At the ML-r2SCAN level, a (101) slab of tetragonal Re2Bi2O9 [I4/mmm] shows a surface energy of 0.41 J/m2.
According to ML-HSE06, melt-quenched amorphous Si25Ta4.3Al4O66.7 (remark: a learned potential made the glass) has a predicted gap with tail states of 5.18 eV.
According to ML-r2SCAN+rVV10 with HSE06 band edges, Pbcn Mo2C(101) on Pca21 ZrO2(110), fit 2 (remark: this method failed a lab check) has an electron barrier of 1.63 eV.
At the ML-r2SCAN+rVV10 level, melt-quenched amorphous Hf28.6Al6.2Si1.8O49.4N13.9 (remark: a learned potential made the glass) shows a Young's modulus of 158 GPa.
At the ML-r2SCAN level, monoclinic Ba8Mg2Si3Au9 [Pm] shows a shear modulus of 16.4 GPa.
At the ML-r2SCAN level, a neutral vacant Sn site in rhombohedral Sn3AuS6 [R-3] (μ_Sn at the Sn-rich limit) shows a formation energy of 0.97 eV.
According to ML-r2SCAN, a (10-14) slab of trigonal InCo6Ti5 [P-3m1] has an adsorption energy of CH3 by r2SCAN of -0.26 eV.
According to ML-r2SCAN, CaGd5Ta3Se9O7 [P-1] has a formation energy of -2.54 eV/atom.